Read every value below as a machine-learned estimate of what the stated method would give, not as a calculation or measurement. Some random noise has been added.

The ML-predicted r2SCAN value of the film-substrate work of separation (including relaxation, with the impurity remaining on the surface where it is more stable) for a layer of Pb(111) on a substrate of MgF2(110) (rutile structure) with 11.4 O atoms per square nanometre sandwiched between them (remark: not checked against measurements) is 0.29 J/m2.
Within ML-predicted HSE06, the incremental interstitial binding energy for the Sn2V cluster in germanium with one Ti atom in an interstitial position attached (remark: all defects neutral) comes to 2.1 eV.
The segregation energy obtained with ML-predicted r2SCAN for P occupying one Si site where RhO2 meets Si(110) (remark: an idealized interface) is -0.5 eV.
The ML-predicted r2SCAN result for the dopant segregation energy (best interface site relative to the semiconductor interior, negative if the interface is preferred) of P substituting for Si at the interface between PdGa and Si(111) (remark: an idealized interface) is -0.6 eV.
[ML-predicted HSE06] The neutral-state binding energy for quartz-type GeO2 containing a vacant Ge site and Cd on the Ge sublattice as nearest neighbours is 3.68 eV.
At the ML-predicted HSE06 level, the defect binding energy (pair and separate parts all uncharged, positive means bound) for Ca at a site normally held by Ge in the first coordination shell of a single La atom replacing Ge in SiGe (F-43m) is 1.7 eV.
Using ML-predicted HSE06, we find that the overall binding energy for a vacancy whose nearest neighbours include two Al and one Se in silicon (remark: all defects neutral) is about 5.2 eV.
